Values estimated by a neural network for known or invented materials (not first-principles results):

We ran ML-DD-RSH-CAM on a vacancy on the F sublattice in K2SrCdF6 in No. 14 (remark: further charges may be stable) and found that its (0/-) level relative to the valence band maximum is 8.93 eV.
When a vacancy on the S sublattice in Sr2N2S in No. 131 is calculated with ML-DFT-HSE06 (remark: further charges may be stable), the (0/-) level relative to the valence band maximum is 2.09 eV.
When Mg at the Ga position in Li3GaN2 in No. 14 is calculated with ML-r²SCAN with HSE06 band edges (remark: further charges may be stable), the (0/-) level relative to the valence band maximum is 0.63 eV.
When W at the Ta position in TaON in No. 12 is calculated with ML-DFT-HSE06 (remark: further charges may be stable), the (0/-) level relative to the valence band maximum is 3.20 eV.
When Na at the Ca position in Ca4P6O19 in No. 2 is calculated with ML-DFT-HSE06 (remark: further charges may be stable), the (0/-) level relative to the valence band maximum is 0.93 eV.
We ran ML-DD-RSH-CAM on Al on Ge's site in Sr2GaGeN in P21/m (remark: further charges may be stable) and found that its (0/-) level relative to the valence band maximum is 0.15 eV.
When C on N's site in GeN in C2/m is calculated with ML-r²SCAN+rVV10 with HSE06 band edges (remark: further charges may be stable), the (0/-) level relative to the valence band maximum is 0.54 eV.
When a vacancy on the Mg sublattice in MgInAsTe in No. 160 is calculated with ML-r²SCAN+rVV10 with HSE06 band edges (remark: further charges may be stable), the (0/-) level relative to the valence band maximum is 0.38 eV.
We ran ML-r²SCAN with HSE06 band edges on Nb at the Mo position in triclinic Ag2Mo2O7 (remark: further charges may be stable) and found that its (0/-) level relative to the valence band maximum is 0.75 eV.
When Cl at the Se position in CuZnGaSe3 in No. 8 is calculated with ML-r²SCAN with HSE06 band edges (remark: further charges may be stable), the (0/-) level relative to the valence band maximum is 1.27 eV.
We ran ML-DFT-HSE06 on S on P's site in KSi2P3 in C2/c (remark: further charges may be stable) and found that its (0/-) level relative to the valence band maximum is 1.66 eV.
We ran ML-r²SCAN+rVV10 with HSE06 band edges on Mg at the Sr position in Sr2MnSb2 in No. 62 (remark: further charges may be stable) and found that its (0/-) level relative to the valence band maximum is 1.44 eV.
When interstitial N in CsGeON in Pca21 is calculated with ML-DD-RSH-CAM (remark: further charges may be stable), the (0/-) level relative to the valence band maximum is 3.96 eV.
We ran ML-DFT-HSE06 on Sb at the Se position in ordered Mg0.5Hg0.5Se in No. 1 (remark: further charges may be stable) and found that its (0/-) level relative to the valence band maximum is 0.99 eV.
We ran ML-DFT-HSE06 on Al on In's site in MgInAlO4 in Cmcm (remark: further charges may be stable) and found that its (0/-) level relative to the valence band maximum is 4.38 eV.
We ran ML-r²SCAN+rVV10 with HSE06 band edges on Li at the Mg position in BaMg5Bi4 in No. 164 (remark: further charges may be stable) and found that its (0/-) level relative to the valence band maximum is 0.00 eV.